Estimates, from a fitted model

# ML-estimated heat of formation [eV/at.]; ML-estimated rigidity modulus [gigapascals]; ML-estimated Debye temperature [K]
Al<sub>7</sub>Si (aluminum silicide), -0.04 29.0 415
intermetallic Sc<sub>6</sub>Pd<sub>5</sub>, -0.87 36.0 282
Ni2Bi, 0.04 36.0 217
potassium hexachloroniobate(IV) (K<sub>2</sub>NbCl<sub>6</sub>), -1.91 7.0 176
ScNa3Pt9O21, -1.06 57 343
Rb<sub>2</sub>MoBr<sub>6</sub> (rubidium molybdenum bromide), -1.35 6.6 126
CsYI<sub>3</sub>Cl, -1.90 6.8 118
MgB2F8, -3.32 18.8 366
C0.03Ge0.97, 0.02 51 363
KLiTe2As2O12, -1.52 34.7 376
intermetallic Rh<sub>2</sub>NbIn (Fm-3m), -0.49 77 296
Ni<sub>4</sub>P (nickel phosphide), -0.36 68 369
Mo2P, -0.45 111 443
Tm<sub>3</sub>Si<sub>6</sub>N<sub>11</sub>, -1.53 111 643
Nb3Yb (Pm-3m), -0.01 30.3 199
holmium monoxide (HoO), -3.12 89 361
Cs<sub>9</sub>Al<sub>2</sub>N<sub>5</sub> (cesium aluminum nitride), -0.34 7.9 126
SrI<sub>2</sub>O<sub>8</sub>, -0.88 22.9 274
intermetallic Ti<sub>3</sub>Pt<sub>0.92</sub>Au<sub>0.08</sub> (Pm-3n), -0.65 63 341
intermetallic Ni<sub>3</sub>Ru<sub>2</sub>, 0.05 111 474
intermetallic Re<sub>2</sub>Ag, 0.22 110 335
Cu2PHSe5, -0.16 15.8 210
In3Pd, -0.38 26.9 209
Rb<sub>6</sub>WN<sub>4</sub> (rubidium tungsten nitride), -0.35 9.7 162
ZrHgO3, -2.42 53 329
Eu6TlReSn6O25, -2.57 71 411
TeN<sub>2</sub>, 0.69 16.0 214
Zr<sub>0.7</sub>Mg<sub>0.3</sub>H<sub>1.5</sub> (zirconium magnesium hydride) (Fm-3m), -0.50 42.0 448
Mn<sub>3</sub>In<sub>0.03</sub>N<sub>1.92</sub> (manganese indium nitride) (I4/mmm), -0.41 89 507
TiGeI<sub>4</sub>Cl<sub>4</sub>, -0.95 5.7 127
TlTeCl, -0.62 9.4 126
hafnium diarsenide (HfAs<sub>2</sub>), -0.85 73 347